# Approximate values from a learned model (not calculations)

A vacant sulfur site (VS) in MoSiSe2S2 (space group P3m1, no. 156) was studied in ML-r²SCAN+rVV10 with HSE06 band edges (remark: further charges may be stable), where its (+1/0) defect level above the top of the valence band equals 0.27 eV. P63/mmc PdTe(10-10) on P21/c Ba2TiO4(10-1) was studied in ML-r²SCAN+rVV10 with HSE06 band edges (remark: this method failed a lab check), where its n-SBH equals 3.18 eV.